- amorphous Fe64Ir9B27 (at.%): ML-r2SCAN (remark: a learned potential made the glass) formation energy relative to the pure elements -0.02 eV/atom